Machine-learning estimates for real and hypothetical materials:

| Formula | Functional | Remark | Unrelaxed work of separation [J/m²] |
|---|---|---|---|
| W3Si/amorphous SiO2 | ML-r²SCAN | a learned potential made the glass | 0.91 |
| crystalline ZrVN2/amorphous HfSiO4 | ML-r²SCAN | a learned potential made the glass | 1.35 |
| largely disordered HfY on amorphous HfO2 | ML-r²SCAN | a learned potential made the glass | 4.27 |
| NiPb/amorphous Al2O3 | ML-r²SCAN | a learned potential made the glass | 0.19 |
| Lu3Fe/amorphous SiO2 | ML-r²SCAN | a learned potential made the glass | 2.96 |
| Ir3Ta/amorphous SiO2 | ML-r²SCAN | a learned potential made the glass | 1.03 |
| crystalline Hf3VN4 on amorphous HfO2 | ML-r²SCAN | a learned potential made the glass | 2.47 |
| crystalline Lu3Ta/amorphous HfO2 | ML-r²SCAN | a learned potential made the glass | 4.43 |